{"compound": "AgNbO3/PbSn0.25Ti0.75O3 on LaAl0.5Ga0.5O3(001)", "method": "an ML model of a dielectric-dependent hybrid with spin–orbit coupling", "remark": "this method failed a lab check", "electron barrier from the first layer into the second [eV]": 0.56}
{"compound": "β-Al0.75In0.25GaO3/β-(Al0.375Ga0.625)2O3, coherently strained to (001)-oriented β-Al0.5Ga1.5O3", "method": "an ML model of a dielectric-dependent hybrid with spin–orbit coupling", "remark": "this method failed a lab check", "electron barrier from the first layer into the second [eV]": 0.24}
{"compound": "SrZr0.25Sn0.75O3/LaScO3, coherently strained to (001)-oriented SrTiO3", "method": "an ML model of a dielectric-dependent hybrid with spin–orbit coupling", "remark": "this method failed a lab check", "electron barrier from the first layer into the second [eV]": 1.24}
{"compound": "Ba0.5Pb0.5SnO3/LaAl0.5Sc0.5O3, coherently strained to (001)-oriented SrSnO3", "method": "an ML model of a dielectric-dependent hybrid with spin–orbit coupling", "remark": "this method failed a lab check", "electron barrier from the first layer into the second [eV]": 3.07}
{"compound": "β-AlIn0.25Ga0.75O3/β-Al0.5In0.25Ga1.25O3, coherently strained to (010)-oriented β-Ga2O3", "method": "an ML model of a dielectric-dependent hybrid with spin–orbit coupling", "remark": "this method failed a lab check", "electron barrier from the first layer into the second [eV]": -0.40}
{"compound": "Sr0.5Pb0.5Zr0.75Hf0.25O3/Ba0.5Ca0.5HfO3, coherently strained to (001)-oriented CaSnO3", "method": "an ML model of a dielectric-dependent hybrid with spin–orbit coupling", "remark": "this method failed a lab check", "electron barrier from the first layer into the second [eV]": 0.65}
{"compound": "La0.5Bi0.5ScO3/BiScO3 on NdGaO3(001)", "method": "an ML model of a dielectric-dependent hybrid with spin–orbit coupling", "remark": "this method failed a lab check", "electron barrier from the first layer into the second [eV]": -0.17}
{"compound": "KTa0.5Sb0.5O3/PbHf0.5Ti0.5O3, coherently strained to (001)-oriented BaSnO3", "method": "an ML model of a dielectric-dependent hybrid with spin–orbit coupling", "remark": "this method failed a lab check", "electron barrier from the first layer into the second [eV]": -0.06}